To the reader: each result here is what a machine-learned model estimates the named functional would give, not a calculation or measurement. Some random noise has been added.

ML-predicted HSE06 predicts the trapping energy (energy released when the neutral cluster binds one more neutral interstitial) for Ge containing an extra Nb atom between lattice sites attached to a vacancy decorated with one Be on adjacent substitutional sites to be about 3.50 eV.
For a system consisting of a complex of one vacancy and one Mg on adjoining lattice sites in Ge with a single S interstitial attached, the ML-predicted HSE06 interstitial binding energy (relative to the existing neutral cluster and a distant neutral interstitial, positive if bound) is about 3.45 eV.
For the Ni–Al complex (Ni(Ge)–Al(i)) in diamond-cubic germanium (Fd-3m, #227), the ML-predicted HSE06 association energy (neutral defects, > 0 is attractive) is about 2.8 eV.
Here the cumulative binding energy for a vacancy whose nearest neighbours include one B and one Ge in Si (remark: all defects neutral) is given by ML-predicted HSE06 as about 1.3 eV.
Going by ML-predicted HSE06, the binding energy (positive if they attract) (between neutral defects) for a lanthanum–copper defect pair (La_Ge–Cuᵢ) in zinc-blende Si₀.₅Ge₀.₅ (F4̄3m, #216, an ordered alloy) should be about 2.4 eV.
Using ML-predicted HSE06, we find that the pairing energy for neutral pair from neutral constituents (energy released on pairing) for the Pd_Ge-Hf_i complex in diamond-cubic Ge (Fd-3m) is 1.97 eV.
Note that the ML-predicted HSE06 total neutral-cluster binding energy for the dopant-decorated vacancy Ga2SbV in diamond-cubic germanium is 2.33 eV.
In this work, the stepwise interstitial binding energy for the defect in diamond cubic Si made by adding the Co_i defect to the dopant-decorated vacancy N4V (remark: all defects neutral) at the ML-predicted HSE06 level is 0.50 eV.
As for diamond cubic silicon containing a single Hf interstitial attached to the vacancy-centred C3V cluster, the incremental binding energy (separate cluster and interstitial minus the combined complex, all neutral) with ML-predicted HSE06 comes out at 6.3 eV.
For the Na_i-Ti_i associate in diamond-cubic germanium (Fd-3m, No. 227), the pairing energy (neutral defects, energy cost of separating the pair) expected from ML-predicted HSE06 is about 1.09 eV.
